Predictions of a model fitted to DFT for materials that may not exist

| Crystal | Space group | Method | Remark | Result |
|---|---|---|---|---|
| Tl2SnTeO6 | P-31c, no. 163 | ML-r2SCAN+rVV10 | - | predicted bandgap 2.21 eV |
| CsCuF5 | Immm, no. 71 | ML-r²SCAN | - | hole eff. mass 0.50 mₑ |
| Si0.71875Ge0.28125–Si0.84375Ge0.125Sn0.03125 heterointerface on GaAs(001) | - | ML-HSE06 + SOC | this method failed a lab check | conduction band lineup (Si0.84375Ge0.125Sn0.03125 measured from Si0.71875Ge0.28125) -0.05 eV |
| ZrNi2Ga/InAlAs2(110) interface | - | ML-r2SCAN with HSE06 band edges | this method failed a lab check | Schottky barrier height for electrons 0.36 eV |